Task: estimate the ML-HSE result for Ti2V2O9 (C2/c).
Answer: estimated Eg 3.3 eV

Q: What does ML-r2SCAN+rVV10 with HSE06 band edges give for antimony(0001) bonded to alumina(0001) (corundum structure)?
A: The barrier height ΦBn is 5.5 eV.

Task: estimate the ML-r²SCAN result for oxygen in molybdenum at 850 K.
Answer: ΔG_seg at grain boundaries -2.6 eV

Task: estimate the ML-r2SCAN+rVV10 with HSE06 band edges result for CuZn(110) bonded to vanadium pentoxide (001) (shcherbinaite type).
Answer: barrier height ΦBn 0.5 eV

Task: estimate the ML-r2SCAN with HSE06 band edges result for Ag on Cd's site in Ag2CdSiS4 (I-42m) (in the growth that favours it most) (remark: further charges may be stable).
Answer: energy of defect formation with the Fermi level at the gap centre -0.2 eV

Q: What does ML-r2SCAN+rVV10 with HSE06 band edges give for the Td-WTe₂–ML tin monosulfide interface (remark: this method failed a lab check)?
A: The barrier height ΦBn is 1.6 eV.

Q: What does ML-r²SCAN give for BaAgCuS₂ (Cmme, orthorhombic)?
A: The electron band mass is 0.5 m0.

Task: estimate the ML-r2SCAN+rVV10 result for 66ZrO₂–19HfO₂–15SiO₂ glass (mol%) (remark: a learned potential made the glass).
Answer: formation energy -3.6 eV per atom

Task: estimate the ML-HSE06 + spin-orbit coupling result for the cadmium sulfide/magnesium telluride heterojunction, (001) orientation, at the in-plane lattice constant of InP (remark: this method failed a lab check).
Answer: band offset VBM(CdS) − VBM(MgTe) -1.0 eV

Q: What does ML-HSE give for Ba2MgB2S6 (C2/m)?
A: The heat of formation is -1.4 eV per atom.

Task: estimate the ML-r²SCAN result for SmSn₃Ge (201) (P4/nmm, tetragonal).
Answer: γ_surf 0.6 J m-2

Q: What does ML-r2SCAN with HSE06's shift give for 29K₂O–41.3SrO–29.7WO₃ glass (mol%) (remark: a learned potential made the glass; this method failed a lab check)?
A: The estimated Tauc band gap is 4.4 eV.

Task: estimate the ML-r²SCAN result for Sc₄Cu₂Ag₃Pt₂Au₆ (P4/mmm, tetragonal).
Answer: plasma energy ħω_p 4.3 eV

Task: estimate the ML-r²SCAN result for CuCo₄InSe₈ (F-43m, cubic) (temperature: 300).
Answer: average LTC at 300 K excluding isotope scattering, from r2SCAN Boltzmann transport calculations 9 W/mK

Task: estimate the ML-r²SCAN result for LiCa₃SbO₆ (R-3c, rhombohedral).
Answer: modulus of rigidity (G) 59 GPa

Task: estimate the ML-r2SCAN+rVV10 with HSE06 band edges result for the Ca₃SnO(110)/silicon(110) heterointerface, fit 2.
Answer: band offset VBM(Ca₃SnO) − VBM(Si) 0.8 eV